Machine-learning estimates for possibly hypothetical materials (not first-principles results).

ML-r2SCAN+rVV10 with HSE06 band edges predicts that the Nb(110)/single-layer PdS₂ contact (remark: this method failed a lab check) has an electron barrier height of 1.27 eV.
ML-r2SCAN+rVV10 with HSE06 band edges predicts that the Y(0001)/single-layer phosphorene contact (remark: this method failed a lab check) has an electron barrier height of 0.70 eV.
ML-r2SCAN+rVV10 with HSE06 band edges predicts that monolayer GeSe on Os(0001) (remark: this method failed a lab check) has an electron barrier height of 0.86 eV.
ML-r2SCAN+rVV10 with HSE06 band edges predicts that the Y(0001)/single-layer HfS₂ contact (remark: this method failed a lab check) has an electron barrier height of 0.32 eV.
ML-r2SCAN+rVV10 with HSE06 band edges gives the VSe₂/single-layer SnS₂ contact (remark: this method failed a lab check) an electron barrier height of 0.35 eV.
ML-r2SCAN+rVV10 with HSE06 band edges gives the W(110)/single-layer InSe contact (remark: this method failed a lab check) an electron barrier height of 1.05 eV.
ML-r2SCAN+rVV10 with HSE06 band edges gives the Pb(111)/single-layer arsenene contact (remark: this method failed a lab check) an electron barrier height of 0.59 eV.
ML-r2SCAN+rVV10 with HSE06 band edges predicts that the W(110)/single-layer WSi₂N₄ contact (remark: this method failed a lab check) has an electron barrier height of 1.09 eV.
ML-r2SCAN+rVV10 with HSE06 band edges predicts that the Pd(110)/single-layer WSi₂N₄ contact (remark: this method failed a lab check) has an electron barrier height of 1.00 eV.
ML-r2SCAN+rVV10 with HSE06 band edges predicts that the Ru(101̄1)/single-layer phosphorene contact (remark: this method failed a lab check) has an electron barrier height of 0.55 eV.
ML-r2SCAN+rVV10 with HSE06 band edges gives monolayer ZrS3 on Os(10-10) (remark: this method failed a lab check) an electron barrier height of 0.19 eV.
ML-r2SCAN+rVV10 with HSE06 band edges predicts that monolayer BiOI on ZrSiSe (remark: this method failed a lab check) has an electron barrier height of 0.11 eV.
ML-r2SCAN+rVV10 with HSE06 band edges gives monolayer α-In2Se3 (tetrahedral In down) on Pd(100) (remark: this method failed a lab check) an electron barrier height of 0.42 eV.
ML-r2SCAN+rVV10 with HSE06 band edges predicts that the VTe₂/single-layer InSe contact (remark: this method failed a lab check) has an electron barrier height of 0.78 eV.
ML-r2SCAN+rVV10 with HSE06 band edges predicts that the Cd(101̄0)/single-layer MoSSe (Se side down) contact (remark: this method failed a lab check) has an electron barrier height of 0.68 eV.
ML-r2SCAN+rVV10 with HSE06 band edges gives monolayer ZrSe2 on Bi(0001) (remark: this method failed a lab check) an electron barrier height of 0.20 eV.
ML-r2SCAN+rVV10 with HSE06 band edges predicts that monolayer BiOI on Td-WTe2 (remark: this method failed a lab check) has an electron barrier height of -0.10 eV.
ML-r2SCAN+rVV10 with HSE06 band edges predicts that the W(111)/single-layer PdSe₂ contact (remark: this method failed a lab check) has an electron barrier height of 1.33 eV.
ML-r2SCAN+rVV10 with HSE06 band edges predicts that monolayer WSi2N4 on ZrSiTe (remark: this method failed a lab check) has an electron barrier height of 1.90 eV.
ML-r2SCAN+rVV10 with HSE06 band edges gives the IrO₂(110)/single-layer SnSe₂ contact (remark: this method failed a lab check) an electron barrier height of 0.49 eV.
ML-r2SCAN+rVV10 with HSE06 band edges predicts that the Sn(100)/single-layer BiOI contact (remark: this method failed a lab check) has an electron barrier height of -0.34 eV.
ML-r2SCAN+rVV10 with HSE06 band edges predicts that monolayer phosphorene on VN(100) (remark: this method failed a lab check) has an electron barrier height of 0.21 eV.
ML-r2SCAN+rVV10 with HSE06 band edges predicts that the Y(101̄0)/single-layer HfS₂ contact (remark: this method failed a lab check) has an electron barrier height of 0.38 eV.
ML-r2SCAN+rVV10 with HSE06 band edges predicts that monolayer HfSe2 on Y(10-10) (remark: this method failed a lab check) has an electron barrier height of 0.24 eV.
ML-r2SCAN+rVV10 with HSE06 band edges predicts that the Mo(110)/single-layer HfSe₂ contact (remark: this method failed a lab check) has an electron barrier height of 0.22 eV.
ML-r2SCAN+rVV10 with HSE06 band edges predicts that monolayer Bi2Te3 on CoSi2(110) (remark: this method failed a lab check) has an electron barrier height of -0.61 eV.
ML-r2SCAN+rVV10 with HSE06 band edges predicts that monolayer SnS2 on Rh(100) (remark: this method failed a lab check) has an electron barrier height of 0.68 eV.
ML-r2SCAN+rVV10 with HSE06 band edges predicts that the Pb(100)/single-layer GeS contact (remark: this method failed a lab check) has an electron barrier height of 0.88 eV.
ML-r2SCAN+rVV10 with HSE06 band edges predicts that the CuZn(110)/single-layer BiOCl contact (remark: this method failed a lab check) has an electron barrier height of -0.12 eV.
ML-r2SCAN+rVV10 with HSE06 band edges gives the Zr(0001)/single-layer GeS contact (remark: this method failed a lab check) an electron barrier height of 1.31 eV.
ML-r2SCAN+rVV10 with HSE06 band edges gives the Sn(101)/single-layer PtSe₂ contact (remark: this method failed a lab check) an electron barrier height of 0.73 eV.
ML-r2SCAN+rVV10 with HSE06 band edges gives monolayer MoSe2 on Fe(110) (remark: this method failed a lab check) an electron barrier height of 0.79 eV.